Regarding Ce₂Sr₃C₅O₁₅F₂, its ML-estimated volume per atom V₀ is 13.15 Å³.
It is known that BaCdV₀.₉Fe₀.₁O₉As₂ has an ML-estimated average volume per atom of 13.9 Å³/atom.
# room-temperature ML-estimated atomic volume for CrH₅Si₆BrN₂O₄
value = '15.1 Å³'
Pb₀.₄Ge₀.₆Se features an ML-estimated atomic volume Ω of 25.7 Å³.
Actually the ML-estimated volume per atom of Bi₄Si₃S₆O₆ is 21.1 Å³.
Nominal ML-estimated volume per atom of Sb₂OsTl: 24 Å³
Here we consider KCdP, which has an ML-estimated volume per atom of 26 Å^3.
Regarding Bi2Ta0.7Te6.3Cl8, its ML-estimated average atomic volume is 31.0 Å³.
Keep in mind that the ML-estimated volume per atom of Cr2GeSe4 is 18.47 Å³.
Actually the ML-estimated volume per atom V₀ of NiScGd is 21.3 Å³.
-- ML-estimated volume per atom V₀ of Zn₂BaP₂H₂O₉ is 12.01 Å³